Rough figures, taken from calculations and perturbed at random.

In approximate r²SCAN with hybrid band edges, the CBO (Ti0.9Si0.1O2 relative to 4H-SiC) associated with the Ti0.9Si0.1O2/4H-SiC interface (remark: a learned potential made the glass; this method failed a lab check: barrier for electrons) is about -0.36 eV.
Q: What is the approximate r²SCAN with HSE06 band edges Schottky barrier height for electrons for TaPt3/GaN (10-10) (remark: this method failed its lab check)? A: 1.19 eV.
With exchange and correlation described by approximate r²SCAN+rVV10 with HSE06 band edges, the Schottky barrier height for electrons for P63/mmc PtSb(10-10) on P63/mmc WSe2(0001) (remark: this method failed a lab check: a barrier's change between two metals on one substrate) is 0.81 eV.
The approximate r²SCAN+rVV10 with HSE06 band edges value of the Schottky barrier height for electrons for β-WP2 (010) deposited on triclinic HfZrO4 (001) [baddeleyite (001)] (remark: this method failed a lab check: a barrier's change between two metals on one substrate) is 1.6 eV.
The approximate r²SCAN with hybrid band edges prediction for the CBO (Ge0.7Er0.3O1.85 relative to GaN) of the Ge0.7Er0.3O1.85/GaN interface (remark: a learned potential made the glass; this method failed a lab check: barrier for electrons; 4f levels left out) is 1.0 eV.
Going by approximate r²SCAN+rVV10 with HSE06 band edges, the Schottky barrier height for electrons for C15 LuIr2 (100) deposited on perovskite CaSnO3 (100) (remark: this method failed a lab check: a barrier's change between two metals on one substrate) should be 0.74 eV.
[approximate r²SCAN+rVV10 with HSE06 band edges] The Schottky barrier height for electrons for pyrite-type CuS2 (100) deposited on tetragonal RbAlF4 (001) (remark: this method failed a lab check: a barrier's change between two metals on one substrate) is 7.2 eV.
For Hf2Ga3/AlN (0001) (remark: this method failed its lab check), the Schottky barrier height for electrons at the approximate r²SCAN with HSE06 band edges level of theory is 2.3 eV.
This section concerns Ni2Si on O-terminated diamond(001) (remark: this method failed its lab check), whose Schottky barrier height for electrons in approximate r²SCAN with HSE06 band edges is about 2.65 eV.
The entry for the CaWO4 (001)/In (101) interface records the approximate r²SCAN+rVV10 with HSE06 band edges Schottky barrier height for electrons as about 1.34 eV.
With exchange and correlation described by approximate r²SCAN with HSE06 band edges, the Schottky barrier height for electrons for YSn3/GaN (10-10) (remark: this method failed its lab check) is 1.60 eV.
With the approximate r²SCAN+rVV10 with HSE06 band edges functional, the Schottky barrier height for electrons for R-3m Ti5Al2C3(0001) on Cc Cu2GeSe3(010) (remark: this method failed a lab check: a barrier's change between two metals on one substrate) works out to about -0.43 eV.
The short answer is that the approximate r²SCAN+rVV10 with HSE06 band edges Schottky barrier height for electrons for the YF3 (001)/Ru (0001) interface is about 3.89 eV.
